Learned estimates of DFT results for real and hypothetical materials (not calculations):

With ML-DFT-HSE06, we obtain for the (101) face of strontium fluoride (SrF2) (space group P4_2/mnm) (from the bulk band edges) an ionization potential of 8.99 eV.
With ML-DFT-r2SCAN, we obtain for the (021) face of NdMo2SbO9 (space group C2/c) (from the bulk band edges) (remark: 4f levels left out) an ionization potential of 7.49 eV.
Calculations on the (110) face of BaCa5Si9N16 (space group C2/c) (from the bulk band edges) with ML-DFT-r2SCAN yield an ionization potential of 3.93 eV.
With ML-DFT-r2SCAN, we obtain for the (100) face of Ca2Sb2O2S3 (space group C2/m) (from the bulk band edges) an ionization potential of 4.28 eV.
With ML-DFT-r2SCAN, we obtain for the (310) face of magnesium indium oxide (MgIn2O4) (space group Fd-3m) (from the bulk band edges) an ionization potential of 6.60 eV.
Calculations on the (110) surface of ZnS (space group F-43m) (from the bulk band edges) with ML-DFT-HSE06 yield an ionization potential of 6.75 eV.
With ML-DFT-r2SCAN, we obtain for the (100) face of BaBiO(PO4) (space group P-1) (from the bulk band edges) an ionization potential of 5.66 eV.
Calculations on the (010) face of La7Ti4OsO21 (space group Pnc2) (from the bulk band edges) with ML-DFT-HSE06 yield an ionization potential of 5.76 eV.
With ML-DFT-HSE06, we obtain for the (011) face of Ba2ScGaO5 (space group Imma) (from the bulk band edges) an ionization potential of 4.22 eV.
With ML-DFT-HSE06, we obtain for the (101) face of LaAgU2O8 (space group F222) (from the bulk band edges) an ionization potential of 6.87 eV.
With ML-DFT-r2SCAN, we obtain for the (11-20) face of NaScTi2O6 (space group R3) (from the bulk band edges) an ionization potential of 7.19 eV.
With ML-DFT-HSE06, we obtain for the (001) surface of NaLi2PSe4 (space group Cm) (from the bulk band edges) an ionization potential of 5.25 eV.
Calculations on the (110) surface of MgMoO4 (space group C2/m) (from the bulk band edges) with ML-r²SCAN+U yield an ionization potential of 7.31 eV.
With ML-DFT-HSE06, we obtain for the (010) surface of BaDyAgSe2O (space group Cmcm) (from the bulk band edges) (remark: 4f levels left out) an ionization potential of 3.98 eV.
Calculations on the (10-1) surface of C4H4BrCuO4PS (space group P21/c) (from the bulk band edges) with ML-DFT-HSE06 yield an ionization potential of 7.00 eV.
With ML-DFT-r2SCAN, we obtain for the (11-20) surface of Sr4GeO6 (space group R-3c) (from the bulk band edges) an ionization potential of 3.81 eV.
With ML-DFT-r2SCAN, we obtain for the (100) surface of RuGe (space group P213) (from the bulk band edges) an ionization potential of 4.62 eV.
With ML-DFT-r2SCAN, we obtain for the (110) surface of Y2WO6 (space group C2/c) (from the bulk band edges) an ionization potential of 7.07 eV.
Calculations on the (112) face of Rb3BiCl6 (space group P4_2/m) (from the bulk band edges) with ML-DFT-HSE06 yield an ionization potential of 6.87 eV.
Calculations on the (031) surface of GaS2 (space group Pnnm) (from the bulk band edges) with ML-DFT-r2SCAN yield an ionization potential of 5.93 eV.
With ML-DFT-HSE06, we obtain for the (101) face of Sr2TiSiO6 (space group P4/mmm) (from the bulk band edges) an ionization potential of 6.34 eV.
Calculations on the (101) face of magnesium silicon arsenide (MgSiAs2) (space group I-42d) (from the bulk band edges) with ML-DFT-r2SCAN yield an ionization potential of 4.72 eV.
With ML-DFT-HSE06, we obtain for the (011) face of gallium niobate (GaNbO4) (space group C222_1) (from the bulk band edges) an ionization potential of 9.53 eV.
With ML-DFT-HSE06, we obtain for the (100) face of WFeAl2Si2 (space group F222) (from the bulk band edges) an ionization potential of 4.68 eV.